# Properties predicted by machine learning

- amorphous Ge15Si17Ga4Se64: ML-r2SCAN+D3 (remark: a learned potential made the glass) estimated Eg (without band tails) 1.92 eV
- ZrSiSe–single-layer Sb2Te3 interface: ML-r2SCAN+rVV10 with HSE06 band edges (remark: this method failed a lab check) n-SBH 0.33 eV
- IrSbP in P21/c, C on P's site: ML-HSE06 (remark: further charges may be stable) E(0/-) - E_VBM 0.03 eV
- AlTa3N6 in Cm, at 300 K: ML-r2SCAN κL (isotopically pure) 8.5 W/mK
- BaLaAu2 in C222, orthorhombic: ML-r2SCAN (remark: without LO-TO splitting) highest Γ-point phonon frequency 122 cm^-1
- YMg9Sc3 in C2/m, monoclinic: ML-r2SCAN rigidity modulus 27.3 GPa
- ScAu3 in Pm-3m, cubic, (211) face: ML-r2SCAN workfunction 4.28 eV
- LaRu2 on 3C-SiC(001): ML-r2SCAN areal energy density of the interface 0.91 J/m²
- Co2Ge3Te3 in R-3, rhombohedral: ML-r2SCAN hole effective mass 0.249 m₀
- AuCdIn in F-43m, cubic: ML-r2SCAN estimated band-gap energy 0.00 eV
- Ca2Ge in Pnma, orthorhombic, iron at the calcium position (Fe_Ca): ML-HSE06 (remark: further charges may be stable) E(0/-) - E_VBM 0.49 eV
- amorphous Sn41In17Te42 (at.%): ML-r2SCAN+rVV10 (remark: a learned potential made the glass) volumetric mass density 5.98 g cm⁻³
- TaTi2Nb3Cr12 in Immm, orthorhombic: ML-r2SCAN estimated band-gap energy 0.00 eV
- Sc10Ge5Ru5Pt6 in P2_1/m, monoclinic: ML-PBEsol estimated band-gap energy 0.00 eV
- Fe(AlF4)2 in C2/m, monoclinic: ML-r2SCAN+U+rVV10 (remark: without LO-TO splitting) highest Γ-point phonon frequency 737 cm^-1
- PrPtSi in P6_3/mmc, hexagonal: ML-r2SCAN (remark: 4f levels left out) estimated band-gap energy 0.00 eV